Predictions of a model fitted to DFT (not calculations).

When La3Au3Zn (No. 12) is calculated with ML-r2SCAN meta-GGA, the CIELAB lightness L* is 81.7.